{"compound": "tetragonal calcium beryllium selenide Ca3BeSe4", "space_group": "#121", "system": "Ge(Be) defect, Δμ at the growth limit of lowest defect ΔH_f", "method": "ML-r²SCAN with HSE06 band edges", "remark": "further charges may be stable", "formation energy for E_F in the middle of the band gap [eV]": 0.71}
{"compound": "Rb2Po", "space_group": "P-6m2", "method": "ML-DFT (r2SCAN)", "static k value": 7.3}
{"compound": "tetragonal intermetallic ZrNi2Sn2(001) surface", "space_group": "#129", "method": "ML-DFT (r2SCAN)", "work function Φ [eV]": 4.39}
{"compound": "glassy (ZnO)0.3(SnO2)0.28(SiO2)0.23(WO3)0.19", "method": "ML-r²SCAN+rVV10", "remark": "a learned potential made the glass", "Young's modulus (Y) [GPa]": 77}
{"compound": "triclinic barium plutonium fluoride BaPu2F8", "space_group": "#2", "method": "ML-r²SCAN+U", "predicted energy band gap [eV]": 1.64}
{"compound": "tetragonal ZnRh2O4 (zinc rhodium oxide)", "space_group": "#82", "method": "ML-DFT (r2SCAN)", "directionally averaged lattice thermal conductivity κ_l at room temperature for a monoisotopic composition (Peierls–Boltzmann equation, r2SCAN) [W/(m·K)]": 36}
{"compound": "Lu2TiS5", "space_group": "C2/m", "method": "ML-DFT (r2SCAN)", "r2SCAN-calculated ε_inf": 7.80}
{"compound": "Ga16Sb15I", "space_group": "P3m1", "method": "ML-r²SCANh", "predicted energy band gap [eV]": 0.70}
{"compound": "monoclinic CrO3 (chromium trioxide)", "space_group": "#11", "system": "(001) surface plane", "method": "ML-r²SCAN+rVV10", "ionisation energy [eV]": 8.89}
{"compound": "amorphous Si59Al36Sr5 oxide", "method": "ML-DFT (r2SCAN)", "remark": "a learned potential made the glass", "formation energy per atom (ΔE_f) [eV atom⁻¹]": -3.01}
{"compound": "Pd(110) covered by ZrSiSe(001), coincidence cell 3", "method": "ML-r²SCAN+rVV10", "remark": "this method failed a lab check", "ideal work of separation [J/m2]": 1.84}
{"compound": "monoclinic sodium zirconium fluoride NaZrF5", "space_group": "#15", "method": "ML-DFT (r2SCAN)", "predicted energy band gap [eV]": 6.92}